Machine-learning estimates for real and hypothetical materials (not calculations).

Compound & Space group & Theory & η$_{max}$ of an ideal 0.5 μm thick solar cell (direct transitions only) [%] \\
\hline
orthorhombic Fr$_2$Po$_2$Pt & Immm, orthorhombic & ML-r2SCAN shifted to the HSE06 gap + SOC & 13 \\
monoclinic AgBr$_4$CsSr & P2$_1$/m, monoclinic & ML-r2SCAN+rVV10 shifted to the HSE06 gap & 0 \\
triclinic CrO$_{10}$P$_2$V$_2$ & P1, triclinic & ML-r2SCAN+U shifted to the HSE06 gap & 17 \\
tetragonal ILi$_3$O$_{16}$Sr$_6$ & P$\bar{4}$2$_1$m, tetragonal & ML-r2SCAN shifted to the HSE06 gap & 0 \\
orthorhombic F$_4$Hf & Fdd2, orthorhombic & ML-r2SCAN shifted to the HSE06 gap & 0 \\
monoclinic O$_5$Rb$_5$Sb & C2, monoclinic & ML-r2SCAN shifted to the HSE06 gap & 3 \\
hexagonal Br$_8$Ca$_3$Cl$_{12}$Li$_{14}$ & P$\bar{6}$, hexagonal & ML-r2SCAN shifted to the HSE06 gap & 0 \\
K2RbAl3F12 & R-3m & ML-r2SCAN shifted to the HSE06 gap & 0 \\
tetragonal Br$_4$CuIn$_2$ & P4/mmm, tetragonal & ML-r2SCAN+rVV10 shifted to the HSE06 gap & 20 \\
orthorhombic CaCuSe$_3$Y & Cmcm, orthorhombic & ML-r2SCAN+rVV10 shifted to the HSE06 gap & 10 \\
rhombohedral Br$_2$NaTl & R$\bar{3}$m, rhombohedral & ML-r2SCAN+rVV10 shifted to the HSE06 gap & 0 \\
trigonal FeNpO$_6$Ti & P$\bar{3}$1c, trigonal & ML-r2SCAN+U shifted to the HSE06 gap & 9 \\
C8H10Cu2F4N4O2 & P21/c & ML-r2SCAN+rVV10 shifted to the HSE06 gap & 1 \\
Ba7SrMg8Zr4N16 & I222 & ML-r2SCAN shifted to the HSE06 gap & 4 \\
Sr$_2$Zn$_2$AsPO & Cm, #8 & ML-r2SCAN shifted to the HSE06 gap & 15 \\
Li4ZnN3H3 & Imm2 & ML-r2SCAN shifted to the HSE06 gap & 2 \\